Machine-learning estimates for materials that may not exist.

crystal & functional & remark & hole barrier from the first layer into the second [eV] \\
\hline
ZnSe0.4375Te0.5625/AlSb on InP(001) & ML-HSE06 + spin-orbit coupling & this method failed a lab check & -0.85 \\
In0.5625Ga0.4375As0.875P0.125/In0.125Al0.875As0.4375Sb0.5625 on In0.1875Al0.8125Sb(001) & ML-HSE06 + spin-orbit coupling & this method failed a lab check & 0.11 \\
interface of Al0.125Ga0.875As0.4375Sb0.5625 with In0.6875Ga0.3125As0.1875P0.8125 on a (001) InP substrate & ML-HSE06 + spin-orbit coupling & this method failed a lab check & 0.65 \\
interface of In0.1875Al0.4375Ga0.375As0.375Sb0.625 with AlAs1−xSbx (x = 0.9375) on a (001) In0.25Al0.75As substrate & ML-HSE06 + spin-orbit coupling & this method failed a lab check & 0.03 \\
Si0.0625Ge0.9375/Si on Ge(110) & ML-HSE06 + spin-orbit coupling & this method failed a lab check & 0.53 \\
interface of In0.4375Al0.5625As0.375P0.625 with InAs on a (001) GaAs substrate & ML-HSE06 + spin-orbit coupling & this method failed a lab check & -0.85 \\
interface of GaP with GaAs1−xSbx (x = 0.6875) on a (001) InP substrate & ML-HSE06 + spin-orbit coupling & this method failed a lab check & -0.63 \\
interface of InxGa1−xAs (x = 0.3125) with GaAs1−xSbx (x = 0.375) on a (110) InP substrate & ML-HSE06 + spin-orbit coupling & this method failed a lab check & -0.30 \\
In0.5Al0.1875Ga0.3125As/In0.5625Ga0.4375As0.8125P0.1875 on InP(001) & ML-HSE06 + spin-orbit coupling & this method failed a lab check & -0.05 \\
interface of GaAs1−xPx (x = 0.125) with AlP on a (001) GaP substrate & ML-HSE06 + spin-orbit coupling & this method failed a lab check & 1.26 \\
interface of Si1−xGex (x = 0.28125) with Ge on a (110) Si substrate & ML-HSE06 + spin-orbit coupling & this method failed a lab check & -0.79 \\
interface of InP with GaAs1−xSbx (x = 0.5625) on a (001) GaAs substrate & ML-HSE06 + spin-orbit coupling & this method failed a lab check & -0.99 \\
Hg0.1875Zn0.8125Se/Si0.3125Ge0.6875 on Ge(110) & ML-HSE06 + spin-orbit coupling & this method failed a lab check & -0.98 \\
interface of AlAs1−xSbx (x = 0.5) with GaP1−xSbx (x = 0.5625) on a (001) In0.25Ga0.75As substrate & ML-HSE06 + spin-orbit coupling & this method failed a lab check & -0.34 \\
interface of GaAs1−xSbx (x = 0.5625) with In0.25Al0.625Ga0.125P on a (110) In0.375Ga0.625As substrate & ML-HSE06 + spin-orbit coupling & this method failed a lab check & 1.16 \\
interface of ZnSe with Si1−xGex (x = 0.90625) on a (001) Zn0.6875Mg0.3125Se substrate & ML-HSE06 + spin-orbit coupling & this method failed a lab check & -1.44 \\
In0.375Al0.25Ga0.375P/In0.125Ga0.875As0.8125P0.1875 on GaAs(001) & ML-HSE06 + spin-orbit coupling & this method failed a lab check & -0.54 \\
interface of GaAs1−xSbx (x = 0.3125) with In0.6875Al0.0625Ga0.25As0.75P0.25 on a (001) GaAs substrate & ML-HSE06 + spin-orbit coupling & this method failed a lab check & 0.39 \\
interface of GaAs1−xPx (x = 0.0625) with GaAs1−xPx (x = 0.375) on a (001) GaP substrate & ML-HSE06 + spin-orbit coupling & this method failed a lab check & 0.19 \\
Zn0.3125Mg0.6875Te/AlAs0.5Sb0.5 on AlAs0.5625Sb0.4375(110) & ML-HSE06 + spin-orbit coupling & this method failed a lab check & -0.41 \\
AlAs/Al0.625Ga0.375As0.3125Sb0.6875 on GaAs(001) & ML-HSE06 + spin-orbit coupling & this method failed a lab check & -1.21 \\
interface of InxAl1−xAs (x = 0.25) with Si1−xGex (x = 0.0625) on a (110) GaAs substrate & ML-HSE06 + spin-orbit coupling & this method failed a lab check & -0.23 \\
interface of In0.4375Ga0.5625P0.1875Sb0.8125 with AlxGa1−xSb (x = 0.125) on a (001) InP substrate & ML-HSE06 + spin-orbit coupling & this method failed a lab check & 0.00 \\
Si0.9375Ge0.0625/Si0.65625Ge0.34375 on GaAs(110) & ML-HSE06 + spin-orbit coupling & this method failed a lab check & -0.14 \\